# Learned estimates of DFT results for real and hypothetical materials (not first-principles results)

[ML-r2SCAN] amorphous Si69Mg22Y5Al4 oxide (remark: a learned potential made the glass): formation energy per atom (ΔE_f) = -2.96 eV/atom
[ML-r2SCAN] amorphous Si67Mg33 oxynitride with 8% N (remark: a learned potential made the glass): formation energy per atom (ΔE_f) = -2.74 eV/atom
[ML-r2SCAN] amorphous Al0.71Si0.26Sc0.03Ox (remark: a learned potential made the glass): formation energy per atom (ΔE_f) = -3.08 eV/atom
[ML-r2SCAN+D3] amorphous Sb16Ge9S75 (remark: a learned potential made the glass): formation energy per atom (ΔE_f) = -0.11 eV/atom